{"compound": "SnS2", "space_group": "P21/c", "system": "Sn on S's site", "method": "ML-HSE06", "remark": "further charges may be stable", "transition level above valence band (0/-1) [eV]": 2.24}
{"compound": "ordered MgTe0.8S0.2", "space_group": "R3m, No. 160", "system": "point defect S_Mg", "method": "ML-DD-RSH-CAM", "remark": "further charges may be stable", "transition level above valence band (0/-1) [eV]": 1.68}